# Values estimated by a neural network for materials that may not exist (not calculations)

non-crystalline As65S35; ML-r2SCAN+rVV10 (remark: a learned potential made the glass); formation energy: 0.02 eV per atom
AsKSiTe (space group #14); ML-r2SCAN; formation energy: -0.55 eV per atom
fcc Ag, isolated Ti impurity; ML-r2SCAN; solution energy referenced to the solute's elemental chemical potential: 0.60 eV
non-crystalline Hf0.62Te0.19La0.14Ta0.05O1.955; ML-r2SCAN (remark: a learned potential made the glass); static dielectric constant: 19.0
non-crystalline Ge13Si46Te41; ML-r2SCAN (remark: a learned potential made the glass); static dielectric constant: 14.1
Ge2MoS7 (space group #5); ML-r2SCAN+rVV10; formation energy: -0.40 eV per atom
junction between AlP0.875As0.125 and AlAs0.3125P0.375Sb0.3125 grown on GaP(001); ML-HSE06+SOC (remark: this method failed a lab check); valence band offset E_v(AlAs0.125P0.875) − E_v(AlAs0.3125P0.375Sb0.3125): -1.16 eV
Ru(0001)/YF3(010); ML-r2SCAN+rVV10 (remark: this method failed a lab check); work of interfacial separation per unit area: 0.53 J/m^2